Surrogate-model predictions

The W-vacancy pair (W_Zn–v_Te) in zinc telluride was studied in surrogate HSE, where its binding energy (positive if they attract) (between neutral defects) equals 0.67 eV.